Output of a DFT surrogate for possibly hypothetical materials (not first-principles results):

C10H15LiO2S (P-1, no. 2); ML-r2SCAN and r2SCAN+rVV10; ε∞: 2.65
Bi3FeW2O12 (C2/c, no. 15); ML-r2SCAN+U and HSE06; ε∞: 5.42
HgGa2SeS3 (P1); ML-r2SCAN and r2SCAN+rVV10; ε∞: 6.42
Tl2SeO3 (C2/m, no. 12); ML-HSE06, on the structure from r2SCAN+U; ε∞: 4.37
CaBi2S4 (P2_1, no. 4); ML-DFT-r2SCAN; ε∞: 8.9
BaSr4HfSi10N18 (P4/nmm); ML-DFT-HSE06; ε∞: 4.34
Na3LuF6 (P21/c); ML-DFT-r2SCAN; clamped-ion permittivity ε∞ computed with the r2SCAN functional: 1.97
Y2Al6In9N17 (P21); ML-r2SCAN and HSE06; ε∞: 5.47
Mg2Zn4H6O9 (P2_1/c, no. 14); ML-DFT-r2SCAN; clamped-ion permittivity ε∞ computed with the r2SCAN functional: 2.92
Sr3CaTa2Bi2O12 (C2/m, no. 12); ML-DFT-r2SCAN; ε∞: 4.94
AlBS3 (P6_322, no. 182); ML-DFT-r2SCAN; clamped-ion permittivity ε∞ computed with the r2SCAN functional: 5.76
Na3BaSr2As2P (Amm2, no. 38); ML-DFT-HSE06; ε∞: 7.14
Li3AuSe2 (P-1, no. 2); ML-r2SCAN and r2SCAN+rVV10; ε∞: 5.28
AlPO3 (P2_1/m, no. 11); ML-r2SCAN+U and HSE06; ε∞: 2.88
Tl2TeO4 (P2/c, no. 13); ML-DFT-HSE06; ε∞: 4.63
NaC6O2N2H5S (P2_1/c, no. 14); ML-DFT-r2SCAN; clamped-ion permittivity ε∞ computed with the r2SCAN functional: 2.92
YSc7Nb8O32 (P3m1); ML-DFT-r2SCAN; ε∞: 4.94
Rb10GdDyO8 (P-1, no. 2); ML-DFT-r2SCAN; ε∞: 3.03
Li3InO3 (P2_1/c, no. 14); ML-DFT-r2SCAN; clamped-ion permittivity ε∞ computed with the r2SCAN functional: 3.32
Pa2OBr8 (Immm); ML-DFT-HSE06; ε∞: 3.70
Rb2ZnSe2 (Immm); ML-DFT-r2SCAN; clamped-ion permittivity ε∞ computed with the r2SCAN functional: 3.95
Bi7GaSb8O32 (C2, no. 5); ML-DFT-r2SCAN; ε∞: 4.85
Ba2PdF6 (Cmce); ML-DFT-HSE06; ε∞: 2.36
LaYBi2O6 (Imma, no. 74); ML-r2SCANh; ε∞: 4.91
MgCd2Sb2Te9P5 (P2_1/c, no. 14); ML-r2SCAN and r2SCAN+rVV10; ε∞: 12.3
Zn3Cu3HgO7 (Pmn21); ML-DFT-r2SCAN; ε∞: 6.19
SrIn2N2 (P6_3/mmc, no. 194); ML-DFT-HSE06; ε∞: 7.87
Ba2Cd(OH)6 (P2_1/c, no. 14); ML-DFT-r2SCAN; ε∞: 3.10
Na2O (I4_1/amd, no. 141); ML-DFT-r2SCAN; ε∞: 2.82
NaTi2SbO6 (P4mm, no. 99); ML-DFT-r2SCAN; clamped-ion permittivity ε∞ computed with the r2SCAN functional: 4.64
Zn2Pd3O8 (C2/m, no. 12); ML-DFT-HSE06; ε∞: 6.58
ScWO4 (Cmmm, no. 65); ML-DFT-HSE06; ε∞: 5.06